{"compound": "AuCoMn2", "space_group": "P4/mmm", "method": "ML-r²SCAN", "quasi-static Q_LSPR (−ε1/ε2) at 633 nm": 0.10}
{"compound": "La2Pt3Sb2", "space_group": "P-1", "method": "ML-r²SCAN", "quasi-static Q_LSPR (−ε1/ε2) at 633 nm": 0.02}
{"compound": "Mg3Pd4", "space_group": "R-3", "method": "ML-r²SCAN", "quasi-static Q_LSPR (−ε1/ε2) at 633 nm": 0.75}
{"compound": "HgMgSn", "space_group": "P6_3/mmc", "method": "ML-r²SCAN", "quasi-static Q_LSPR (−ε1/ε2) at 633 nm": 0.95}